compound  theory  remark  n-type Schottky barrier height [eV]
ZrIr3 on GaAs(110)  ML-r2SCAN with HSE06 band edges  this method failed a lab check  0.5
WIr on a Si (110) substrate, with segregated S  ML-r2SCAN with HSE06 band edges  this method failed a lab check  0.5
ZrPd3 on a 6H-SiC (0001) substrate  ML-r2SCAN with HSE06 band edges  this method failed a lab check  1.3
Pt3Te4 on a Ge (110) substrate  ML-r2SCAN with HSE06 band edges  this method failed a lab check  0.7
RhO2 on an α-Ga2O3 (0001) substrate  ML-r2SCAN with HSE06 band edges  this method failed a lab check  2.9
Ta2Co on a β-Ga2O3 (001) substrate  ML-r2SCAN with HSE06 band edges  this method failed a lab check  -0.1
VH2 on a Ge (110) substrate  ML-r2SCAN with HSE06 band edges  this method failed a lab check  0.5
TiPdGe on Ga2AsP(110)  ML-r2SCAN with HSE06 band edges  this method failed a lab check  1.0
PtBi on an In2AsP (001) substrate  ML-r2SCAN with HSE06 band edges  this method failed a lab check  0.0
VP on an InGaP2 (001) substrate  ML-r2SCAN with HSE06 band edges  this method failed a lab check  0.9
Re2P on Ge(111)  ML-r2SCAN with HSE06 band edges  this method failed a lab check  0.6
Ni4B3 on an O-terminated diamond (100) substrate  ML-r2SCAN with HSE06 band edges  this method failed a lab check  3.0
ScNi2 on a diamond (110) substrate  ML-r2SCAN with HSE06 band edges  this method failed a lab check  4.2
TaPd2 on a GaN (0001) substrate  ML-r2SCAN with HSE06 band edges  this method failed a lab check  0.7
Pd2B on an In2AsP (110) substrate  ML-r2SCAN with HSE06 band edges  this method failed a lab check  0.0
ErS on a diamond (100) substrate  ML-r2SCAN with HSE06 band edges  this method failed a lab check; 4f levels left out  4.6